Output of a DFT surrogate for materials that may not exist (not simulated directly).

[ML-r2SCAN] Nb2O16RuSr4W2 in P4_2/mmc: Poisson ratio = 0.281
[ML-r2SCAN] Au2La3Pt in P-3m1: Poisson ratio = 0.388
[ML-r2SCAN] Pd3V13 in Amm2: Poisson ratio = 0.336
[ML-r2SCAN] MgO4SrZn2 in I-42m: Poisson ratio = 0.354
[ML-r2SCAN] Ge2Mg2Sc in P4/mmm: Poisson ratio = 0.278
[ML-r2SCAN] Cu2Ge2Mg2N in C2/m: Poisson ratio = 0.338
[ML-r2SCAN] F4Li2Mg in Cmmm: Poisson ratio = 0.235
[ML-r2SCAN] AgAu3Sc4 in R-3m: Poisson ratio = 0.340
[ML-r²SCAN+rVV10] Ba2InLaTe5 in Cmc2_1: Poisson ratio = 0.272
[ML-r2SCAN] Ge2MnTi2V in P-4m2: Poisson ratio = 0.279
[ML-r²SCAN+rVV10] Ba3Pd6Pu3S15Si2 in R-3m: Poisson ratio = 0.325
[ML-r²SCAN+rVV10] Ag3Ba2Bi4In in P-4m2: Poisson ratio = 0.367
[ML-r2SCAN] CaLaSc6 in C2: Poisson ratio = 0.256
[ML-r2SCAN] CaMg6Pd6ScTl2 in P4/mmm: Poisson ratio = 0.361
[ML-r2SCAN] Zr5Al7Rh6 in I41/amd: Poisson ratio = 0.322
[ML-r²SCAN+U] CrF5Sr in P2_12_12_1: Poisson ratio = 0.280
[ML-r²SCAN+rVV10] C7H14ClN10O6Gd in P-1: Poisson ratio = 0.312
[ML-r2SCAN] Cr2MgTb2 in P4/mbm: Poisson ratio = 0.256
[ML-r2SCAN] Ga2In5Mg in I4/mmm: Poisson ratio = 0.433
[ML-r2SCAN] C9Nb2P3Ti7W3 in Amm2: Poisson ratio = 0.230
[ML-r²SCAN+rVV10] Ag2SbY5 in P6_3mc: Poisson ratio = 0.322
[ML-r2SCAN] Co2B (dicobalt boride) in Pmma: Poisson ratio = 0.297
[ML-r²SCAN+rVV10] C2S8Sc8Te4Ti2V in P2/m: Poisson ratio = 0.218
[ML-r²SCAN+rVV10] Ag2MnSnTe4 in I-4: Poisson ratio = 0.377